Estimates, from a fitted model

Columns: ML-estimated band gap [eV]; ML-estimated Debye characteristic temperature [kelvin]; ML-estimated static dielectric constant
O₀.₁Se₀.₉ [P3₁21]: 1.93, 154, 11.0
CaVNO2 [Pnma]: 1.84, 489, 17.9
Sr₇H₁₂Cl₂: 4.11, 356, 9.4
ErBiO3: 2.90, 287, 32.0
Na₄Zn₃O₁₀B [Amm2]: 3.17, 352, 8.0
Lu4Al2CuO10: 2.93, 432, 13.2
In₀.₅₁Ga₀.₄₉As: 0.76, 277, 14.1
Pb₀.₉₇Cd₀.₀₃Te: 0.33, 167, 379